# Predictions of a model fitted to DFT for real and hypothetical materials (not simulated directly)

ML-r2SCAN+rVV10 run on Cu4ZrTe4 (space group I-42m), (100) face, from the bulk band edges finished: IP = 4.84 eV
ML-HSE run on YGaO3 (space group R-3), (01-12) face, from the bulk band edges finished: IP = 6.44 eV
ML-r2SCAN+rVV10 run on Sr2SiP2 (space group P2_1/c), (010) face, from the bulk band edges finished: IP = 2.95 eV
ML-r²SCAN run on Cs2ZnF6 (space group R32), (01-12) face, from the bulk band edges finished: IP = 7.78 eV
ML-r²SCAN run on Ge2OH2 (space group Cmc2_1), (100) face, from the bulk band edges finished: IP = 5.15 eV
ML-r2SCAN+rVV10 run on Y3Ag4AsS8 (space group R-3m), (11-20) surface, from the bulk band edges finished: IP = 4.93 eV
ML-r²SCAN run on LaYO3 (space group P2_1/m), (20-1) face, from the bulk band edges finished: IP = 5.60 eV
ML-r²SCAN run on CaZrIrO6 (space group P-31c), (0001) surface, from the bulk band edges finished: IP = 6.27 eV
ML-r2SCAN+rVV10 run on C8F11NO7 (space group P-1), (010) surface, from the bulk band edges finished: IP = 7.76 eV
ML-HSE run on ScSbO4 (space group Cmmm), (131) face, from the bulk band edges finished: IP = 8.31 eV
ML-r²SCAN run on La2Ti4O11 (space group C2/m), (20-1) surface, from the bulk band edges finished: IP = 7.07 eV
ML-r²SCAN run on Zn2Sn3O8 (space group P63mc), (10-10) surface, from the bulk band edges finished: IP = 7.36 eV
ML-HSE run on Au2S (space group Pn-3m), (110) surface, from the bulk band edges finished: IP = 6.65 eV
ML-r²SCAN run on LaInOTe (space group P4/nmm), (101) face, from the bulk band edges finished: IP = 3.53 eV
ML-HSE run on AgCd2InSe4 (space group C222_1), (021) face, from the bulk band edges finished: IP = 6.11 eV
ML-r²SCAN run on Cd2TiO4 (space group Fddd), (101) surface, from the bulk band edges finished: IP = 5.90 eV
ML-r2SCAN+U run on Ba2Mn3(HPS4)2(PS4)2 (space group P21/c), (10-1) surface, from the bulk band edges finished: IP = 5.66 eV
ML-HSE run on CaCl2·H2O (space group Pnma), (010) face, from the bulk band edges finished: IP = 8.18 eV
ML-HSE run on BaPtF6 (space group R-3m), (01-12) face, from the bulk band edges finished: IP = 9.25 eV
ML-HSE run on AsSiB6 (space group Cmce), (010) face, from the bulk band edges finished: IP = 6.33 eV
ML-HSE run on AlAsS3 (space group Pnma), (101) surface, from the bulk band edges finished: IP = 6.04 eV
ML-HSE run on BiAlO3 (space group P21/c), (100) surface, from the bulk band edges finished: IP = 5.85 eV
ML-r²SCAN run on BaMn3(PO4)3 (space group Imma), (211) face, from the bulk band edges finished: IP = 5.71 eV
ML-r2SCAN+U run on Ca2FeSbO6 (space group P21/c), (10-1) surface, from the bulk band edges finished: IP = 6.40 eV
ML-HSE run on Na2PtI6 (space group Fm-3m), (111) face, from the bulk band edges finished: IP = 6.35 eV
ML-r²SCAN run on CrN2 (space group P-6m2), (21-32) face, from the bulk band edges finished: IP = 4.44 eV
ML-HSE run on Ba2La2O5 (space group Pbam), (110) face, from the bulk band edges finished: IP = 4.15 eV
ML-r²SCAN run on CuGe2O5 (space group Pmma), (001) face, from the bulk band edges finished: IP = 7.46 eV
ML-HSE run on Sr3AlHfTaO9 (space group P3c1), (10-13) surface, from the bulk band edges finished: IP = 6.73 eV
ML-HSE run on BaMgTa2Nb2O12 (space group C2/m), (201) face, from the bulk band edges finished: IP = 8.44 eV
ML-HSE run on Tl3AgTe2 (space group P2_1/c), (011) face, from the bulk band edges finished: IP = 4.41 eV
ML-r2SCAN+U run on KNiSbO4·H2O (space group Pmn21), (010) surface, from the bulk band edges finished: IP = 3.88 eV